| Compound | Space group | System | Functional | Remark | Result |
|---|---|---|---|---|---|
| LiYGa4 | P-6m2 | - | ML-DFT-r2SCAN | - | estimated bandgap 0.00 eV |
| Ba2Au2Ge | Fdd2 | neutral Ba vacancy, Ba-rich | ML-r²SCAN+rVV10 | - | E_f 2.35 eV |
| SrMnF₆ (strontium manganese fluoride) | R3̄m | - | ML-r²SCAN+U | - | incompressibility 68 GPa |
| Zr₄Fe₁₂B₉N₅ | Cmmm | - | ML-DFT-r2SCAN | - | incompressibility 226 GPa |
| K₃SrNp₂O₉ (potassium strontium neptunium oxide) | P3m1 | absolute temperature 300 K | ML-r²SCAN+U | - | isotopically pure κ_ph 2.00 W/(m K) |
| Zr₂Rh/Si(110) | - | - | ML-r²SCAN with HSE06 band edges | this method failed a lab check | electron injection barrier 0.38 eV |
| FeRuTe4 | C2/m | - | ML-r²SCAN+rVV10 | - | estimated bandgap 0.00 eV |
| Ba₇Mg₂Sb₂Te₆ | P3̄m1 | Vac_Te (q = 0) center, tellurium chemical potential at its upper limit | ML-r²SCAN+rVV10 | - | E_f 4.46 eV |